Estimated by a model fitted to DFT

When the Be–F complex (Be_B–F_i) in h-boron nitride (#194) is calculated with surrogate DFT-HSE06, the Eb (energy cost of separating the pair) for (Be_B–F_i)^{-2} from Be_B^{-1} + F_i^{-1} is -0.56 eV. When the P–vacancy pair moving on the Al sublattice in aluminum arsenide (1- charge state) is calculated with ML-DFT-HSE06, the migration barrier is 2.57 eV. When the Sb–N complex (Sb_Ca–N_i) in fluorite calcium fluoride is calculated with ML-estimated DFT-HSE06, the Eb (energy cost of separating the pair) for EF at the CBM is -0.6 eV. We ran ML-DFT-r2SCAN on Mn migration by the vacancy mechanism in ZnTe (F-43m) (zinc-blende, on Zn's site, paired with a vacancy of Zn, charge -3) and found that its migration barrier is 1.26 eV. When the Cd–vacancy complex (Cd_Hf–V_Hf) in polar orthorhombic hafnia (#29) is calculated with estimated DFT-HSE06 (remark: shallow levels aren't counted), the transition level ε(0/−1) measured down from the CBM is 4.75 eV. When the Ge–vacancy pair moving on the Be sublattice in beryllium oxide (#186) (wurtzite, 2- charge state) is calculated with estimated DFT-HSE06, the migration barrier is 2.25 eV. We ran ML-predicted DFT-HSE06 on Mn on Si's site next to interstitial H in diamond cubic Si (Fd-3m) (remark: shallow levels aren't counted) and found that its transition level ε(+1/0) measured down from the CBM is 0.9 eV. We ran estimated DFT-HSE06 on Si on C's site next to Sn on C's site in C (Fd-3m) and found that its Eb (energy cost of separating the pair) for EF at the VBM is -1.79 eV. When Sb on Ge's site next to interstitial N in diamond-cubic Ge (Fd-3m) is calculated with surrogate DFT-HSE06, the Eb (energy cost of separating the pair) for (Sb_Ge–N_i)^{0} from Sb_Ge^{+1} + N_i^{-1} is 0.57 eV. We ran surrogate DFT-HSE06 on the Ag–Ga complex (Ag_Mo–Ga_S) in 2H-molybdenum disulphide (#194) and found that its Eb (energy cost of separating the pair) for (Ag_Mo–Ga_S)^{-1} from Ag_Mo^{-1} + Ga_S^{0} is 1.33 eV. When C on O's site next to F on O's site in HfSiO4 (I41/amd) is calculated with ML-estimated DFT-HSE06, the Eb (energy cost of separating the pair) for (C_O–F_O)^{+5} from C_O^{+4} + F_O^{+1} is -1.2 eV. When the B–N complex (B_Ga–N_O) in beta-gallium(III) oxide (#12) is calculated with ML-predicted DFT-HSE06, the Eb (energy cost of separating the pair) for (B_Ga–N_O)^{+5} from B_Ga^{+1} + N_O^{+4} is 1.51 eV. When Fe on Si's site next to interstitial Cu in α-quartz SiO2 (P3221) is calculated with ML-predicted DFT-HSE06 (remark: shallow levels aren't counted), the transition level ε(0/−2) measured from the VBM is 6.74 eV. When the Mn–O complex (Mn_i–O_i) in 4H-silicon carbide is calculated with ML-predicted DFT-HSE06, the Eb (energy cost of separating the pair) for (Mn_i–O_i)^{-1} from Mn_i^{+1} + O_i^{-2} is 1.98 eV. We ran ML-DFT-HSE06 on the Mg–Cr complex (Mg_Al–Cr_i) in theta-aluminum oxide (#12) and found that its Eb (energy cost of separating the pair) for neutral pair from neutral constituents is 5.2 eV. When interstitial Be next to interstitial vanadium (V, which isn't a vacancy) in wurtzite AlN (P63mc) is calculated with surrogate DFT-HSE06 (remark: shallow levels aren't counted), the transition level ε(+5/+4) measured from the VBM is 0.8 eV. When the Cu–Ni complex (Cu_Ga–Ni_Ga) in gallium arsenide is calculated with surrogate DFT-HSE06, the Eb (energy cost of separating the pair) for EF at midgap is -0.29 eV. We ran ML-estimated DFT-HSE06 on the O–Re complex (O_N–Re_Ga) in gallium nitride and found that its Eb (energy cost of separating the pair) for (O_N–Re_Ga)^{+4} from O_N^{+1} + Re_Ga^{+3} is -2.1 eV. We ran ML-DFT-HSE06 on the Ga–Li complex (Ga_Ge–Li_i) in rutile germania and found that its Eb (energy cost of separating the pair) for (Ga_Ge–Li_i)^{0} from Ga_Ge^{-1} + Li_i^{+1} is 0.53 eV. When I hopping between interstitial positions in titanium dioxide (#136) (rutile, 3+ charge state) is calculated with estimated DFT-HSE06, the migration barrier is 1.38 eV. When the vacancy–F complex (V_B–F_i) in cubic boron arsenide (#216) is calculated with ML-DFT-HSE06 (remark: shallow levels aren't counted), the transition level ε(0/−1) measured from the VBM is 0.91 eV. We ran ML-estimated DFT-HSE06 on the Ta–vacancy complex (Ta_Zn–V_Se) in zinc selenide and found that its Eb (energy cost of separating the pair) for (Ta_Zn–V_Se)^{-1} from Ta_Zn^{-1} + V_Se^{0} is 1.44 eV. When the Mg–Mn complex (Mg_In–Mn_i) in indium phosphide is calculated with surrogate DFT-HSE06, the Eb (energy cost of separating the pair) for neutral pair from neutral constituents is 1.6 eV. When the As–Si complex (As_In–Si_In) in bixbyite indium(III) oxide (#206) is calculated with ML-estimated DFT-HSE06 (remark: shallow levels aren't counted), the transition level ε(+3/+1) measured from the VBM is 2.06 eV. When the Fe–vacancy complex (Fe_La–V_O) in hexagonal lanthana is calculated with ML-estimated DFT-HSE06 (remark: shallow levels aren't counted), the transition level ε(−1/−2) measured from the VBM is 4.63 eV. We ran ML-estimated DFT-HSE06 on the Si–W complex (Si_Y–W_Y) in cubic yttria (#206) and found that its Eb (energy cost of separating the pair) for (Si_Y–W_Y)^{-3} from Si_Y^{-1} + W_Y^{-2} is 0.87 eV. We ran surrogate DFT-HSE06 on a complex of substitutional Al on the Si site and substitutional vanadium on the Si site in zinc-blende SiGe (chemically ordered alloy) (remark: shallow levels aren't counted) and found that its transition level ε(−1/−2) measured from the VBM is 0.97 eV. When the F–Cr complex (F_O–Cr_i) in sinoite (disilicon dinitride oxide) is calculated with surrogate DFT-HSE06 (remark: shallow levels aren't counted), the transition level ε(−1/−2) measured from the VBM is 6.52 eV. When Li on Zn's site next to interstitial Na in wurtzite ZnO (P63mc) is calculated with estimated DFT-HSE06, the Eb (energy cost of separating the pair) for (Li_Zn–Na_i)^{0} from Li_Zn^{-1} + Na_i^{+1} is 0.83 eV. When the C–F complex (C_O–F_O) in cuprite (copper(I) oxide) is calculated with estimated DFT-HSE06, the Eb (energy cost of separating the pair) for neutral pair from neutral constituents is 0.59 eV. We ran ML-predicted DFT-HSE06 on Ti on Si's site next to interstitial Na in beta-Si3N4 (P63/m) and found that its Eb (energy cost of separating the pair) for neutral pair from neutral constituents is 2.58 eV. When the C–vacancy complex (C_Zr–V_O) in monoclinic zirconium dioxide (#14) is calculated with ML-predicted DFT-HSE06, the Eb (energy cost of separating the pair) for neutral pair from neutral constituents is 1.8 eV.